monoclinic indium molybdate (C2/c, No. 15)
functional: ML-r2SCAN
ω$_{LO}$,max: 990 cm-1

trigonal Ca3 Cu2 Mg2 P4 (P3m1, No. 156)
functional: ML-r2SCAN
ω$_{LO}$,max: 393 cm-1

tetragonal Ba2 Ca1 Hf2 O7 (I4/mmm, No. 139)
functional: ML-r2SCAN
ω$_{LO}$,max: 748 cm-1

AgHoW2O8 (P2/c)
functional: ML-r2SCAN
ω$_{LO}$,max: 936 cm-1

Ca4Cr3Te3As2O21 (P21/c)
functional: ML-r2SCAN+U and HSE06
ω$_{LO}$,max: 912 cm-1

orthorhombic copper(III) oxide (Fdd2, No. 43)
functional: ML-r2SCAN
ω$_{LO}$,max: 676 cm-1

Ca3FeSbO7 (I4mm)
functional: ML-r2SCAN+U and HSE06
ω$_{LO}$,max: 829 cm-1

rhombohedral Be1 Se5 Zn4 (R3m, No. 160)
functional: ML-r2SCAN+rVV10 and r2SCAN
ω$_{LO}$,max: 497 cm-1

orthorhombic La3 Nb1 O7 (Cmcm, No. 63)
functional: ML-r2SCAN
ω$_{LO}$,max: 743 cm-1

orthorhombic Cd1 O5 Sr1 Y2 (Immm, No. 71)
functional: ML-r2SCAN
ω$_{LO}$,max: 682 cm-1

rhombohedral F6 K1 Mo1 (R$\bar{3}$, No. 148)
functional: ML-r2SCAN
ω$_{LO}$,max: 698 cm-1

Sr2MnWO6 (P21/c)
functional: ML-r2SCAN+U and HSE06
ω$_{LO}$,max: 767 cm-1